# ML estimates for known or invented materials

rhombohedral Fe3Dy6SiTe3Se8 in R3m by ML-r²SCAN+rVV10 → enthalpy of formation -1.43 eV atom⁻¹
hexagonal MgBa3Sb2O9 in P63/mmc by ML-r²SCAN+rVV10 → enthalpy of formation -2.63 eV atom⁻¹